Machine-learning estimates, not calculations

## C2/m In2Ge2O7(010) on Fm-3m SrCl2(111)
surrogate r2SCAN+rVV10 results
interface separation energy: 0.82 J/m^2

## orthorhombic Ag3Sn(001) on top of orthorhombic NbB(001)
surrogate r2SCAN+rVV10 results
interface separation energy: 2.52 J/m^2

## C2 Ni5Ge3(100) on Fd-3m ZrMo2(111)
surrogate r2SCAN+rVV10 results
interface separation energy: 4.76 J/m^2

## cubic Pt(100) on top of tetragonal AlInAs2(001) [zincblende (100)]
surrogate r2SCAN+rVV10 results
remark: this method failed a lab check: work of separation
interface separation energy: 2.45 J/m^2

## I4/mcm Ta2Si(101) on I-42d AgInSe2(101)
surrogate r2SCAN+rVV10 results
remark: this method failed a lab check: work of separation
interface separation energy: 2 J/m^2

## cubic YSb(100) on top of hexagonal Ti2GaN(10-11)
surrogate r2SCAN+rVV10 results
interface separation energy: 1.45 J/m^2

## Ta(110) on TaSi2(10−11) (C40 structure)
surrogate r2SCAN+rVV10 results
remark: this method has passed no lab check, and failed one on pairs that react
work of interfacial separation per unit area: 4.27 J/m^2

## rhombohedral TlBiTe2(0001) on top of rhombohedral Bi2Te2Se(0001)
surrogate r2SCAN+rVV10 results
interface separation energy: 0.31 J/m^2